Nd3MnInS7 in P63; ML-DFT-r2SCAN (remark: 4f levels left out); band-gap shift per unit pressure: -11 meV/GPa
Zr3In7Te3Ir6 in P4/mnc; ML-DFT-r2SCAN; estimated Eg^SOC: 0.00 eV
Tb2Th2Ni5B2 in C2/m; ML-DFT-r2SCAN; transverse sound velocity: 1.90 km/s
C2O2I2 in Pbca; ML-r2SCAN+rVV10 shifted to the HSE06 gap; n∞: 2.01
Rh3GaAl2 in P4/mmm; ML-DFT-r2SCAN; ε2^inter(1.25 eV): 19.7
Al2Zn2BiSbS8 in I-4m2, at 300 K; ML-DFT-r2SCAN; 100 × κC/(κP + κC): 19.7
Sr2Ag2Sn in C2/c; ML-DFT-r2SCAN; SOC-corrected cohesive energy: 2.97 eV/atom
MgGa2ZnAl in P3m1; ML-DFT-r2SCAN; T_Debye: 287 K
Ag16Zn7MnSn8Se24S8 in P1; ML-DFT-r2SCAN; maximum on-site magnetic moment: 4.2 Bohr magnetons
lead metaniobate in Pmma, (001) facet; ML-DFT-r2SCAN; estimated band gap energy at the crystal face: 2.19 eV
Sc4C2SCl in R-3m; ML-DFT-r2SCAN; elastic tensor component C13: 55 GPa
ScTaCu12Ni12 in Cmmm; ML-DFT-r2SCAN; resistivity–mean free path product (ρλ): 14.7 ×10⁻¹⁶ Ω m²